Estimated by a model fitted to DFT

A nearest-neighbor pair of tungsten replacing a zinc atom and nitrogen in place of one oxygen atom in InGaZnO4 (P2/m) (an ordered alloy) was studied in ML-HSE06, where its energy released by the reaction N_O(+4) + W_Zn(+4) → N_O–W_Zn(+8) equals -3.21 eV. A complex of In substituting for Ga and a Mn atom occupying a Ga site in zinc-blende GaAs was studied in ML-estimated HSE06, where its pair binding energy at total charge -1 equals 0.03 eV.